In place of calculations or measurements, all entries below give a machine-learned model's estimate of what the named method would yield. Some random noise has been added.

Result for a single S atom replacing Si at an interface site in the Sc/SiGe(001) stack (remark: an idealized interface), surrogate r2SCAN level, segregation energy per atom (most stable interface position minus a position inside the semiconductor): -2.8 eV.
Q: What is the surrogate HSE06 defect-pair binding energy for monolayer WS2 containing one C atom in place of a host S atom and the Zn_W substitutional defect as nearest neighbours (remark: all defects neutral)? A: 1.7 eV.
Density functional theory with surrogate r2SCAN+rVV10 puts the film-substrate work of separation (including relaxation, with the impurity remaining on the surface where it is more stable) for the interface between Pb(111) and Ti-ended 211 MAX-type Ti2AlC(0001) containing Ti at 0.29 monolayer coverage (remark: this method has passed no lab check, and failed one on pairs that react) at about 2.69 J/m2.
The interfacial dopant segregation energy that surrogate r2SCAN assigns to substitutional N on the Ge site at the interface that Ge(111) forms with Er5Si3 (remark: an idealized interface) is -3.9 eV.
[surrogate r2SCAN] The relaxed work of separation (impurity left on the energetically preferred surface) for a layer of Cu(001) on a substrate of polar orthorhombic hafnia-type HfO2(110) with Cl at a coverage of 0.17 ML sandwiched between them (remark: not checked against measurements) is about 0.2 J/m².
